Surrogate-model predictions

{"formula": "TiAl (101)/ZrS3 (001)", "xc": "surrogate r2SCAN+rVV10", "remark": "this method failed a lab check: work of separation", "work of separation W_sep [J/m²]": 1.88}